# Neural-network predictions for materials that may not exist (not calculations)

| Formula | Symmetry | Theory | Linear spin-splitting coefficient of the conduction band [eV Å] |
|---|---|---|---|
| triclinic ordered Cs₁.₇₅K₀.₂₅RbTeF | No. 1 | ML-r2SCAN + spin-orbit coupling | 0.0845 |